Crystal; Symmetry; Case; Theory; Remark; Result
Th2Se5; Pbcn; antimony-on-selenium substitution, Δμ at the growth limit of lowest defect ΔHf; ML-r2SCAN with HSE06 band edges; further charges may be stable; formation energy with the Fermi level at midgap 1.7 eV
Ba3P2Se8; P21/c; antimony-on-selenium substitution, Δμ at the growth limit of lowest defect ΔHf; ML-r2SCAN+rVV10 with HSE06 band edges; further charges may be stable; formation energy with the Fermi level at midgap 2.4 eV
TiLaSe3; Amm2; interstitial hydrogen; an ML model of the study of a defect (r2SCAN, against HSE06's band edges); further charges may be stable; ΔHf of the defect at EF = E_VBM + Eg/2 in its most favorable growth limit 1.3 eV
AgLaSrSe2S; Cmcm; magnesium-on-lanthanum substitution, Δμ at the growth limit of lowest defect ΔHf; ML-r2SCAN+rVV10 with HSE06 band edges; further charges may be stable; formation energy with the Fermi level at midgap 0.8 eV